At the ML-r2SCAN+rVV10 level, Co(0001) on IrO2(110) (rutile structure) (remark: this method failed a lab check) shows a W_sep of 2.90 J/m².
At the ML-r2SCAN+rVV10 level, Nb3SbS6 [P-6m2] shows a predicted band gap Eg of 0.00 eV.